Rough figures, taken from calculations and perturbed at random.

The migration barrier (in all three dimensions) that approximate DFT (r2SCAN) assigns to diffusion of the Sc_{Zn}-V_{Zn} complex in zinc-blende ZnTe (-1 charge state) is about 1.35 eV.
The approximate hybrid DFT (HSE06) functional places the binding energy (positive if they attract) (Y_Al(+1) + v_O(+2) → Y_Al–v_O(+3)) for the Y–vacancy complex (Y_{Al}–V_{O}) in sapphire (Al2O3) (remark: a lower state of Y_Al–v_O(+3) may be missing) at 0.96 eV.
The value we adopt for the approximate HSE06+SOC hole barrier from the first layer into the second of the interface of AlAs1−xPx (x = 0.6875) with gallium phosphide, (001) orientation, at the in-plane lattice constant of GaP is -0.31 eV.
[approximate DFT (r2SCAN)] The binding energy (positive if they attract) (Be_C(-1) + Be_C(0) → Be_C–Be_C(-1)) for the Be–Be complex (Be_{C}–Be_{C}) in diamond (C) is 2.6 eV.
Entry for the Al–Si complex (Al_{Si}–Si_{Hf}) in hafnon (HfSiO4) (remark: Al_Si–Si_Hf can rearrange into a lower defect): approximate hybrid DFT (HSE06) binding energy (positive if they attract) (between neutral defects) = about 0.95 eV.
The binding energy (positive if they attract) (between neutral defects) that approximate hybrid DFT (HSE06) assigns to the Au–Se complex (Au_{Si}–Se_{Si}) in c-Si is 2.5 eV.
For the F–vacancy complex (F_{O}–V_{Hf}) in hafnon (HfSiO4) (remark: the host may rearrange around F_O–v_Hf(+2); a lower state of F_O–v_Hf(+2) may be missing; the host may rearrange around F_O–v_Hf(+1)), we find the approximate hybrid DFT (HSE06) transition level below conduction band (+2/+1) to be 6.76 eV.
The approximate hybrid DFT (HSE06) number for the conduction band offset (Si0.75Ge0.25 less Si) of the Si0.75Ge0.25-on-Si(110) heterojunction (remark: the alloy is an ordered stand-in) is about 0.00 eV.
Within the approximate hybrid DFT (HSE06) approximation, the segregation energy (from the interior of In0.5Al0.5P) for S replacing P at the interface between In0.5Al0.5P and the In0.5Ga0.5P(001) substrate (1.55 x 10^14 cm^-2) takes the value -0.1 eV.
Turning to the vacancy–H complex (V_{Sb}–H_{i}) in zinc-blende GaSb (F-43m, #216) (remark: v_Sb–H_i can rearrange into a lower defect; v_Sb can rearrange into a lower defect), the approximate hybrid DFT (HSE06) binding energy (positive if they attract) (between neutral defects) amounts to 2.2 eV.
Going by approximate r²SCAN with HSE06 band edges, the electron barrier for ScAs on AlP(110) (remark: this method failed a lab check: a barrier's change between two contacts on one III–V crystal; this method failed a lab check: a barrier's change between two nitrides or other such compounds on Si or Ge) should be about 1.20 eV.
